Estimated by a model fitted to DFT

Compound  Symmetry  System  Method  Remark  Result
baddeleyite-type HfO$_{2}$  -  $\mathrm{Mn_{Hf}}$–$\mathrm{Fe_{i}}$ complex  surrogate hybrid DFT (HSE06)  -  complex binding energy (($\mathrm{Mn_{Hf}}$-$\mathrm{Fe_{i}}$)$^{•}$ formed from $\mathrm{Mn_{Hf}}$′ + $\mathrm{Fe_{i}}^{••}$, positive = bound) 1.82 eV
quartz-type GeO$_{2}$  -  $\mathrm{In_{Ge}}$–$\mathrm{Sc_{Ge}}$ complex  ML-hybrid DFT (HSE06)  shallow levels aren't counted  (2-/-) defect level above the top of the valence band 2.99 eV
beta-Si$_{3}$N$_{4}$  -  $\mathrm{Si_{N}}$–$\mathrm{Na_{i}}$ complex  estimated hybrid DFT (HSE06)  -  complex binding energy (($\mathrm{Si_{N}}$-$\mathrm{Na_{i}}$)$^{••}$ formed from $\mathrm{Si_{N}}^{•}$ + $\mathrm{Na_{i}}^{•}$, positive = bound) -0.56 eV
2H-MoS$_{2}$  No. 194  silicon dopant on a molybdenum site paired with vanadium at an interstitial site  ML-hybrid DFT (HSE06)  -  complex binding energy (E$_{F}$ at the CBM, positive = bound) 1.59 eV